Machine-learning estimates (not first-principles results)

| formula | space group | case | functional | remark | result |
|---|---|---|---|---|---|
| BiCuB3O7 | Aem2 | - | ML-HSE06 | - | electronic polarisability 13.5 Å³ per formula unit |
| Ga2AsN | #122 | (001) surface | ML-r2SCAN+rVV10 | - | predicted gap at face 0.84 eV |
| Mg2Sn3O8 (magnesium tin oxide) | #2 | - | ML-r2SCAN+U shifted to the HSE06 gap | - | birefringence at 589 nm 0.056 |
| BaBe2P2 (barium beryllium phosphide) | #62 | Nd substituting for Ba, in the growth limit that most favours this defect | ML-r2SCAN with HSE06 band edges | further charges may be stable | formation energy with Fermi level at valence band top (charge 0) 0.87 eV |